Surrogate-model predictions

Q: What does ML-predicted HSE06 give for Ti at the Ga position neighboring a Na interstitial in monoclinic gallium oxide?
A: The pair binding energy for Ti_Ga^{0} + Na_i^{+} -> (Ti_Ga-Na_i)^{+} (positive = bound) is 0.04 eV.

Q: What does estimated HSE06 give for substitutional As neighboring substitutional Pd in silicon?
A: The pair binding energy for As_Si^{+} + Pd_Si^{-} + e⁻ -> (As_Si-Pd_Si)^{-} (positive = bound) is 0.89 eV.

Task: estimate the ML-HSE06 result for Ga at the Sn position neighboring I at the O position in α-tin monoxide.
Answer: pair binding energy for Fermi energy at the conduction band edge (positive = bound) 0.7 eV

Q: What does ML-estimated r2SCAN give for vacancy-assisted diffusion of substitutional Cl on P sites in indium phosphide (charge state -1)?
A: The migration barrier is 2.3 eV.

Q: What does ML-HSE06 give for N at the As position neighboring a Mn interstitial in gallium arsenide (remark: shallow levels aren't counted)?
A: The ε(0/+) − E_v is 0.88 eV.

Task: estimate the estimated HSE06 result for La on Hf's site next to P on O's site in HfO2 [Pca21] (remark: shallow levels aren't counted).
Answer: ε(4+/6+) − E_v 1.55 eV

Q: What does ML-estimated r2SCAN give for Ti_i migration in 4H-silicon carbide (charge state +3)?
A: The migration barrier is 2.49 eV.

Task: estimate the estimated HSE06 result for Re on Al's site next to interstitial Cu in alpha-Al2O3 [R-3c] (remark: shallow levels aren't counted).
Answer: ε(3+/4+) − E_v 1.82 eV

Task: estimate the ML-predicted HSE06 result for Li at the Si position neighboring a K interstitial in low quartz (silica).
Answer: pair binding energy for Li_Si^{2-} + K_i^{+} -> (Li_Si-K_i)^{-} (positive = bound) 3.29 eV

Task: estimate the ML-estimated HSE06 result for Re at the Ga position neighboring a F interstitial in gallium nitride.
Answer: pair binding energy for Re_Ga^{+} + F_i^{-} -> (Re_Ga-F_i)^{0} (positive = bound) 0.91 eV

Task: estimate the surrogate HSE06 result for N at the O position neighboring a C interstitial in monoclinic zirconia [#14] (remark: shallow levels aren't counted).
Answer: ε(0/+) − E_v 3.39 eV

Q: What does estimated HSE06 give for I on O's site next to interstitial C in HfZrO4 [Pc] (an ordered alloy)?
A: The pair binding energy for neutral pair from neutral constituents (positive = bound) is 1.98 eV.

Task: estimate the ML-HSE06 result for Ca at the In position neighboring a F interstitial in bixbyite indium oxide [#206].
Answer: pair binding energy for Ca_In^{0} + F_i^{0} -> (Ca_In-F_i)^{0} (positive = bound) 0.84 eV

Task: estimate the ML-estimated HSE06 result for C at the Zr position neighboring Cd at the Zr position in zirconium silicate [#141].
Answer: pair binding energy for neutral pair from neutral constituents (positive = bound) 1.13 eV

Q: What does ML-estimated HSE06 give for Mn at the Si position neighboring a vacancy on the O sublattice in zircon-type hafnium silicate (remark: shallow levels aren't counted)?
A: The ε(−/0) − E_v is 4.01 eV.

Q: What does ML-HSE06 give for C at the Si position neighboring Mg at the Si position in beta-silicon nitride [#176] (remark: shallow levels aren't counted)?
A: The ε(0/+) − E_v is 0.38 eV.